These calculated values have been blurred a little, so none is exact.

Checked the approximate r²SCAN+rVV10 with HSE06 band edges conduction-band offset (CdBr2 minus Mo0.75W0.25Se2) for a bilayer with CdBr2 on top of W0.25Mo0.75Se2 and got 0.02 eV.
With approximate r²SCAN+rVV10 with HSE06 band edges, the conduction-band offset (WTeSe minus WSi2N4) for a bilayer with WTeSe on top of WSi2N4 is about -0.74 eV.
What does approximate r²SCAN+rVV10 with HSE06 band edges give for the conduction-band offset (ZrS2 minus WSe2) of ZrS2 on WSe2? about -1.65 eV.
The approximate r²SCAN+rVV10 with HSE06 band edges functional places the conduction-band offset (Mo0.25W0.75Te2 minus MoSTe) for a bilayer with W0.75Mo0.25Te2 on top of MoSTe at -0.4 eV.
The approximate r²SCAN+rVV10 with HSE06 band edges number for the conduction-band offset (Mo0.5W0.5S2 minus ZrSeS) of a bilayer with W0.5Mo0.5S2 on top of ZrSeS is 0.85 eV.
The approximate r²SCAN+rVV10 with HSE06 band edges prediction for the conduction-band offset (BN minus GeI2) of a bilayer with BN on top of GeI2 is 2.43 eV.
According to approximate r²SCAN+rVV10 with HSE06 band edges, the conduction-band offset (CdCl2 minus MoSi2N4) for a bilayer with CdCl2 on top of MoSi2N4 equals about 0.13 eV.
Property: conduction-band offset (HfNCl minus GaGeTe); system: a bilayer with HfNCl on top of GaGeTe; approximate r²SCAN+rVV10 with HSE06 band edges value: about -0.60 eV.
Question: For a bilayer with PbFI on top of Bi2Te2Se, what is the conduction-band offset (PbFI minus Bi2Te2Se) in approximate r²SCAN+rVV10 with HSE06 band edges? Answer: 0.75 eV.
In approximate r²SCAN+rVV10 with HSE06 band edges, the conduction-band offset (antimonene minus BiOBr) associated with a bilayer with antimonene on top of BiOBr (remark: unreliable, as it has next to no gap) is 1.54 eV.
Turning to a bilayer with SnO on top of CdBr2, the approximate r²SCAN+rVV10 with HSE06 band edges conduction-band offset (SnO minus CdBr2) amounts to about 1.71 eV.
The conduction-band offset (PtO2 minus SnSe2) that approximate r²SCAN+rVV10 with HSE06 band edges assigns to PtO2 on SnSe2 is 0.6 eV.
Within approximate r²SCAN+rVV10 with HSE06 band edges, the conduction-band offset (SnSe2 minus TeO2) for a bilayer with SnSe2 on top of TeO2 comes to about -2.35 eV.
